| compound | symmetry | functional | electronic permittivity |
|---|---|---|---|
| CaMn5Cl12 | C2/m | ML-HSE06 | 3.1 |
| monoclinic CaCr₂Se₄ | #10 | ML-r²SCAN and HSE06 | 7.9 |
| K2TiO2S | R3m | ML-HSE06 | 3.3 |
| Pr6Ni9Mo2O24 | I4/mmm | ML-r2SCAN | 5.7 |
| triclinic AlO(SO₃)·F₂O | #2 | ML-r²SCAN+U+rVV10 and HSE06 | 2.3 |
| Sc2SeSO | P-1 | ML-r2SCAN | 6.9 |
| tetragonal CeOAt | #129 | ML-r²SCAN and PBEsol+U | 5.5 |
| tetragonal Ba₄Ti₃GeO₁₂ | #83 | ML-r²SCAN+U and HSE06 | 4.8 |